Estimates, from a fitted model

# ML-estimated thermal conductivity [W m⁻¹ K⁻¹]; ML-estimated volume per atom [Å³]; ML-estimated Debye temperature [kelvin]; ML-estimated hardness [GPa]; ML-estimated highest phonon frequency ω_max [cm⁻¹]
SrTe0.68Se0.32: 3.79 35 220 1.53 149
BaVSe2: 1.87 26 240 2.41 230
Cd8Sn3Ge: 22.6 25 180 1.70 140
Y4Ge3O12: 5.1 13.7 460 8.0 847
Sr3SiF10: 1.42 14.2 360 2.40 709
Sm3Te12Ga5: 0.84 31 190 2.19 219
Sr12Be17O29: 4.59 12.1 540 7.6 985
Ba0.9Be0.1S: 1.73 30 240 2.32 352
ZnInGaS4: 3.24 22 290 3.08 368
Sr0.0502Ca0.9538Mg0.982Mn0.003Fe0.011C2O6 (R-3): 5.3 10.7 570 3.84 1475
Sr3B2N4: 3.28 16.4 350 4.79 1797
Sr4GdB3O10: 1.53 13.6 410 5.8 1269
Al2Eu5Sb6: 1.25 32 200 2.75 249
HoRe3O12: 2.47 16.2 250 3.92 1067
Gd2.99Fe5Pb0.01O12: 4.58 12.1 500 10.8 727
ZrWO5: 3.91 16.5 340 6.1 1012